# Machine-learning estimates for materials that may not exist (not simulated directly)

1. ZrNiPdSi2 (space group No. 220): ML-r2SCAN R at λ = 550 nm 48.6 %
2. Ca2PrHf6Bi4P4 (space group No. 194): ML-r2SCAN R at λ = 550 nm 44.5 %